Machine-learning estimates, not calculations

formula & functional & remark & work of separation [J/m²] \\
\hline
P2/c YTaO4 (010)/C2/c LaNbO4 (22-1) interface & ML-predicted r2SCAN+rVV10 & - & 1.53 \\
Pm-3m TmTl (110)/Im-3m Mo (110) interface & ML-predicted r2SCAN+rVV10 & - & 3.12 \\
I4/mmm KAgO (110)/P63/mmc InSe (0001) interface & ML-predicted r2SCAN+rVV10 & - & 0.31 \\
P-3m1 PdTe2 (0001)/Fddd TiSi2 (001) interface & ML-predicted r2SCAN+rVV10 & - & 1.56 \\
Pm-3m ScPt (110)/P63mc ZnO (10-10) interface & ML-predicted r2SCAN+rVV10 & this method failed a lab check: work of separation & 2.03 \\
F-43m NbRuSb (100)/Pnnm FeAs2 (101) interface & ML-predicted r2SCAN+rVV10 & - & 2.71 \\
P4/mbm Nb3Si2 (100)/I4/mmm Ba2ZrS4 (001) interface & ML-predicted r2SCAN+rVV10 & this method failed a lab check: work of separation & 1.78 \\
Fd-3m HfW2 (110)/I-42d CuGaS2 (110) interface & ML-predicted r2SCAN+rVV10 & this method failed a lab check: work of separation & 3.07 \\
P21/c Pt5Se4 (001)/Cmcm Zr3AlN (010) interface & ML-predicted r2SCAN+rVV10 & - & 3.52 \\
KBr (110) covered by Mo (110) & ML-predicted r2SCAN+rVV10 & this method failed a lab check: a work of adhesion's change between two substrates & 0.6 \\
R-3m GeSb2Te4 (0001)/P3121 Te (10-10) interface & ML-predicted r2SCAN+rVV10 & - & 0.24 \\
P63/mmc Co (0001)/I4/mmm WSi2 (001) interface & ML-predicted r2SCAN+rVV10 & - & 4 \\
Cmcm ZrGe2 (010)/Pnma CuSbS2 (100) interface & ML-predicted r2SCAN+rVV10 & this method failed a lab check: work of separation & 1.86 \\
Pmmn Cu3Sn (100)/I4122 CdAs2 (110) interface & ML-predicted r2SCAN+rVV10 & this method failed a lab check: work of separation & 1.15 \\
P21/c MoO2(010) on I4/mcm V5Si3(110) & ML-predicted r2SCAN+rVV10 & - & 3.66 \\
P4mm BaTiO3 (110)/F-43m BAs (110) interface & ML-predicted r2SCAN+rVV10 & - & 1.52 \\
Im-3m Na(110) on Pa-3 PtP2(110) & ML-predicted r2SCAN+rVV10 & this method failed a lab check: work of separation & 1.48 \\
I-42d CuGaS2 (110)/F-43m CdSe (110) interface & ML-predicted r2SCAN+rVV10 & - & 0.35 \\
I-4 Ni3P (100)/Pm-3m CoAl (100) interface & ML-predicted r2SCAN+rVV10 & - & 4.66 \\
Cmcm VB (010)/Fm-3m Al (111) interface & ML-predicted r2SCAN+rVV10 & - & 4.42 \\
N-terminated Ti3AlN (111) covered by Zr (0001) & ML-predicted r2SCAN+rVV10 & this method has passed no lab check, and failed one on pairs that react & 4.08 \\
P4/mmm TaRu (110)/P-62m TaN (10-10) interface & ML-predicted r2SCAN+rVV10 & - & 4.71 \\
R-3m Y2C (10-14)/R-3m AgScO2 (01-12) interface & ML-predicted r2SCAN+rVV10 & this method failed a lab check: work of separation & 2.02 \\
P63mc ZnS (10-10) [4H polytype]/R-3m RbLaO2 (0001) interface & ML-predicted r2SCAN+rVV10 & - & 0.28 \\